These calculated values have been blurred a little, so none is exact

Formula	Symmetry	Case	Theory	Remark	Result
zinc-blende GaP	F-43m	S on P's site next to interstitial H	approximate DFT-HSE06	-	(+2/0) thermodynamic transition level above the valence band edge 0.85 eV
sapphire (Al2O3)	-	complex of an aluminum-site vacancy and magnesium at the aluminum position	approximate DFT-HSE06	Mg_Al–v_Al(0) can rearrange into a lower defect; Mg_Al–v_Al can rearrange into a lower defect	(0/-1) thermodynamic transition level above the valence band edge 1.03 eV
alpha-quartz SiO2	P3221	Al on Si's site next to Al on Si's site	approximate DFT-HSE06	-	(0/-1) thermodynamic transition level above the valence band edge 0.93 eV
C	Fd-3m	B on C's site next to Be on C's site	approximate DFT-HSE06	-	(-1/-2) thermodynamic transition level above the valence band edge 3.39 eV
zincblende AlAs	-	aluminum-site vacancy	approximate DFT-HSE06	v_Al can rearrange into a lower defect	(-2/-3) thermodynamic transition level above the valence band edge 1.66 eV
zinc-blende SiGe	F-43m	Si vacancy, an ordered alloy	approximate DFT-HSE06	-	(+1/0) thermodynamic transition level above the valence band edge 0.1 eV
monoclinic HfO2	No. 14	complex of the lithium interstitial and scandium at the hafnium position	approximate DFT-HSE06	-	(+1/0) thermodynamic transition level above the valence band edge 0.48 eV
monoclinic ordered Hf0.5Zr0.5O2	No. 7	complex of lanthanum at the zirconium position and lanthanum at the zirconium position, an ordered alloy	approximate DFT-HSE06	La_Zr–La_Zr(0) has rearranged away from the named sites; the host may rearrange around La_Zr–La_Zr(0)	(0/-2) thermodynamic transition level above the valence band edge 1.74 eV
zinc-blende GaAs	F-43m	Be on Ga's site next to O on As's site	approximate DFT-HSE06	the host may rearrange around Be_Ga–O_As(-2)	(0/-2) thermodynamic transition level above the valence band edge 1.37 eV
diamond-cubic Ge	Fd-3m	In on Ge's site next to N on Ge's site	approximate DFT-HSE06	at or just beyond a band edge in HSE06	(-1/-2) thermodynamic transition level above the valence band edge 0.98 eV
sinoite (Si2N2O)	-	oxygen divacancy	approximate DFT-HSE06	-	(+2/0) thermodynamic transition level above the valence band edge 1.21 eV
hexagonal BN	-	complex of magnesium at the boron position and a boron-on-nitrogen antisite defect	approximate DFT-HSE06	-	(0/-1) thermodynamic transition level above the valence band edge 3.03 eV
tetragonal HfSiO4	No. 141	complex of an oxygen-site vacancy and lanthanum at the hafnium position	approximate DFT-HSE06	-	(+1/-1) thermodynamic transition level above the valence band edge 3.61 eV
zincblende CdTe	No. 216	complex of a tellurium-site vacancy and phosphorus at the tellurium position	approximate DFT-HSE06	the host may rearrange around P_Te–v_Te(-1)	(+1/-1) thermodynamic transition level above the valence band edge 1.78 eV
4H-SiC	-	complex of scandium at the silicon position and beryllium at the silicon position	approximate DFT-HSE06	Be_Si–Sc_Si can rearrange into a lower defect	(0/-1) thermodynamic transition level above the valence band edge 0.56 eV
CaF2	Fm-3m	Y on Ca's site next to a vacancy of Ca	approximate DFT-HSE06	-	(0/-1) thermodynamic transition level above the valence band edge 1.25 eV